Surrogate-model predictions

{"compound": "c-Si", "system": "Be_i-Cl_i pair", "method": "ML-HSE06", "association energy for Be_i(0) + Cl_i(0) → Be_i–Cl_i(0) [eV]": 1.14}
{"compound": "wurtzite GaN", "space_group": "P63mc", "system": "single Be interstitial paired with F on the N sublattice at nearest-neighbour distance", "method": "ML-HSE06", "binding energy with pair and constituents neutral [eV]": 1.22}